Properties predicted by machine learning for real and hypothetical materials (not calculations)

YAu/ZnS (001) stack | ML-r2SCAN with HSE06 band edges (remark: this method failed a lab check) | Ec − EF at the interface 0.72 eV
Ge₂P in P2₁/c, no. 14, (121) surface | an ML model of the study of adsorption in HSE06+D4 (starting from r2SCAN's structures) | adsorption energy ΔE_O calculated with HSE06+D4 0.25 eV
Sr2AlSbO6 in P-1 | ML-r2SCAN+rVV10 | shear modulus μ 99 GPa
AlNiGaB2 in Pmmn | ML-r²SCAN | compression modulus 158 GPa
Ba2Si6TeN8O4 in R32 | ML-r²SCAN | compression modulus 136 GPa
Zr2Pd on ZnSe(001) | ML-r²SCAN | interfacial energy γ -0.24 J/m2
Sr₂CuO₂Br in R3̄m, no. 166, H in an interstitial position | ML-r2SCAN with HSE06 band edges (remark: further charges may be stable) | charge-state transition level (0/-) referenced to the VBM 2.76 eV
NaZn3O4 in Pm-3m, (110) surface | ML-RPBE | oxygen adsorption energy calculated with the RPBE functional 2.80 eV
ScAg₄/N-terminated diamond (001) stack | ML-r²SCAN | interfacial energy γ 2.32 J/m2
Ga10O11 in P-1, neutral O vacancy, O-rich | ML-r2SCAN+U | E_form 4.27 eV
CoTiW₂S₆ in P6̄2m, no. 189, (112̄0) surface | ML-r2SCAN+rVV10 | surface formation energy 1.47 J/m2
Y2Sc2AsPSe3 in I4/mmm | ML-r2SCAN+rVV10 | ΔHf -1.92 eV per atom